Machine-learning estimates, not calculations

[ML-predicted r2SCAN+rVV10] hexagonal MgTe(10-10)/rhombohedral RbErO2(10-14) stack: work of separation = 0.76 J/m²
[ML-predicted r2SCAN+rVV10] paraelectric BaAl2O4(0001)/corundum-type Mg4Nb2O9(0001) stack: work of separation = 2.96 J/m²
[ML-predicted r2SCAN+rVV10] orthorhombic Nb2C(100)/CaCu5-type YCo5(10-10) stack: work of separation = 4.72 J/m²
[ML-predicted r2SCAN+rVV10] half-Heusler ZrCoBi(100)/zinc-blende ZnTe(110) stack: work of separation = 1.04 J/m²
[ML-predicted r2SCAN+rVV10] Fm-3m Co2FeAl(100) on R-3m Ti8C5(01-12): work of separation = 4 J/m²
[ML-predicted r2SCAN+rVV10] cubic TiIr3(100)/kagome CoSn(10-10) stack: work of separation = 4.38 J/m²
[ML-predicted r2SCAN+rVV10] hexagonal Cr2AlC(0001)/δ-UO3(100) stack (remark: this method failed a lab check: work of separation): work of separation = 2.04 J/m²
[ML-predicted r2SCAN+rVV10] orthorhombic VB(010)/cubic CdSe(110) stack (remark: this method failed a lab check: work of separation): work of separation = 2.1 J/m²
[ML-predicted r2SCAN+rVV10] hexagonal Zr(10-11)/orthorhombic SrGa2Te4(110) stack (remark: this method failed a lab check: work of separation): work of separation = 2.48 J/m²
[ML-predicted r2SCAN+rVV10] hexagonal PbI2(0001) [4H polytype]/rhombohedral Bi2Te3(0001) stack: work of separation = 0.23 J/m²
[ML-predicted r2SCAN+rVV10] Pm-3m TmTl(110) on Pbcn MgTe2O5(001) (remark: this method failed a lab check: work of separation): work of separation = 2.29 J/m²
[ML-predicted r2SCAN+rVV10] β′-NbRu(110)/rhombohedral NiS(11-20) stack: work of separation = 3.32 J/m²
[ML-predicted r2SCAN+rVV10] tetragonal Co2B(101)/orthorhombic Cr3C2(001) stack: work of separation = 4.75 J/m²
[ML-predicted r2SCAN+rVV10] hexagonal Hf5Si3(0001)/rhombohedral CdCl2(0001) stack (remark: this method failed a lab check: work of separation): work of separation = 1.51 J/m²
[ML-predicted r2SCAN+rVV10] tetragonal V8N(100)/L12 CuAu3(100) stack: work of separation = 4.28 J/m²
[ML-predicted r2SCAN+rVV10] orthorhombic PdSi(011)/orthorhombic YSi(010) stack: work of separation = 2.28 J/m²